Machine-learning estimates, not calculations

Fd-3m Ge(110) on Pa-3 PtP2(100) by ML-estimated r2SCAN+rVV10 -> separation work 2.2 J/m2
hexagonal Ru (10-11) on monoclinic TaSe<sub>3</sub> (001) by ML-estimated r2SCAN+rVV10 -> separation work 2.4 J/m2
orthorhombic SrHfO<sub>3</sub> (010) on orthorhombic LaAsTe (001) by ML-estimated r2SCAN+rVV10 -> separation work 1.4 J/m2
Sr (111) in contact with rutile-structured SiO<sub>2</sub> (110) by ML-estimated r2SCAN+rVV10 (remark: this method failed a lab check: a work of adhesion's change between two substrates) -> ideal work of separation (W<sub>sep</sub>) 1.2 J/m2
R-3m Bi(01-12) on P213 RuSi(100) by ML-estimated r2SCAN+rVV10 (remark: this method failed a lab check: work of separation) -> separation work 1.9 J/m2
P4/mmm TiAl(001) on Pnnm NiSb2(010) by ML-estimated r2SCAN+rVV10 -> separation work 3.3 J/m2
cubic TaN (100) on rhombohedral SrZrN<sub>2</sub> (10-14) by ML-estimated r2SCAN+rVV10 (remark: this method failed a lab check: work of separation) -> separation work 1.3 J/m2
fcc Pt (111) on trigonal BaMg<sub>2</sub>Bi<sub>2</sub> (10-11) by ML-estimated r2SCAN+rVV10 (remark: this method failed a lab check: work of separation) -> separation work 1.9 J/m2